ML-r²SCAN+rVV10 gives PF3 in R3m a predicted VBM–CBM gap of 6.2 eV. ML-r²SCAN+rVV10 predicts that non-crystalline silicon boron oxynitride (Si₀.₅B₀.₅O₁.₁₀₅N₀.₄₃) (remark: a learned potential made the glass) has a density of 2.2 g/cm^3. ML-r²SCAN+rVV10 predicts that non-crystalline B2O3–SiO2–ZrO2 (38.9 mol% B2O3, 34.7 mol% SiO2, 26.4 mol% ZrO2) (remark: a learned potential made the glass) has an energy of formation from the elements of -2.9 eV per atom. ML-r²SCAN+rVV10 gives hexagonal MgTe(10-10) on an orthorhombic AlGaN2(010) [wurtzite (10-10)] substrate (remark: this method failed a lab check) a work per unit area to separate the interface into two free surfaces of 1.1 J m⁻². ML-r²SCAN+rVV10 predicts that amorphous In41Ga36Sn17Zn6 oxide (remark: a learned potential made the glass) has an energy of formation from the elements of -1.8 eV per atom. ML-r2SCAN meta-GGA gives non-crystalline SiO2–Ta2O5 (91.3 mol% SiO2, 8.7 mol% Ta2O5) (remark: a learned potential made the glass) an εs of 5.0. ML-r2SCAN meta-GGA gives GaAg2IO6 in P21/c a r2SCAN electronic dielectric constant of 5.6. ML-r2SCAN meta-GGA gives MnNb3Fe5Pd15 intermetallic in P-6m2 an ωp of 2.8 eV. ML-r²SCAN+rVV10 with HSE06 band edges predicts that the cubic TiPtSn(110)/cubic SiC2N4(110) interface has a valence band step from SiC2N4 to TiPtSn of 2.2 eV. ML-r2SCAN meta-GGA gives the (511) face of Ba5Bi2S2 (barium bismuth sulfide) in Cmc21 an E_surf of 0.5 J m⁻². ML-r2SCAN meta-GGA gives the (211) face of CsCuF4 (cesium copper fluoride) in I4/mcm a VBM depth below vacuum of 7.9 eV. ML-r²SCAN+rVV10 with HSE06 band edges gives interstitial Pt in PtS2 in R-3m (remark: further charges may be stable) a (0/-1) CTL above the VBM of 1.5 eV. ML-RPBE predicts that the (111) face of TiZnPt2 intermetallic in P4/mmm has an adsorption energy of atomic hydrogen at the GGA-RPBE level of -0.3 eV. ML-r²SCAN+rVV10 predicts that Cd2SiPd3Se3S7 in C222 has an effective mass of electrons of 0.5 m_0. ML-r²SCAN+rVV10 with HSE06 band edges gives a La(001) coating on YF3(111) (β-YF3 type) a Schottky barrier to the conduction band of 2.5 eV. an ML model of the study of a defect (r²SCAN+rVV10, against HSE06's band edges) predicts that interstitial C in Ag2In2Se3S in C2 (remark: further charges may be stable) has a formation energy of the defect with the Fermi level at mid-gap, under growth conditions that favour it of 4.3 eV. ML-HSE06 hybrid DFT predicts that a Cu interstitial defect in YF3 (yttrium fluoride) in R-3c (remark: further charges may be stable) has a (0/-1) CTL above the VBM of 8.0 eV. ML-HSE06 hybrid DFT predicts that Mg16Se15Cl in Fmm2 has a predicted VBM–CBM gap of 0.0 eV. ML-r²SCAN+rVV10 with HSE06 band edges predicts that a Tl(0001) coating on LaOBr(001) (matlockite type) has a Schottky barrier to the conduction band of 1.0 eV. ML-DD-RSH-CAM gives Mn incorporated on the Al sublattice in Al4SnO7 (aluminum tin oxide) in Pmn21 (remark: further charges may be stable) a (+1/0) CTL above the VBM of 1.0 eV. ML-r2SCAN meta-GGA gives Cs2Zn3Se4 (cesium zinc selenide) in Ibam (temperature: 300) a κL (avg., isotopically pure, 300 K, r2SCAN-BTE) of 1.1 W/mK. ML-r²SCAN+D4 gives the (30-31) face of CaCuSb (calcium copper antimonide) in P-6m2 a work function φ of 3.4 eV. ML-r2SCAN meta-GGA predicts that ScCaIO6 in P-31c (at T = 300 K) has an isotopically pure κph of 7 W/mK. ML-HSE06 hybrid DFT predicts that Sb6O5F8 in Pc has a predicted VBM–CBM gap of 4.7 eV.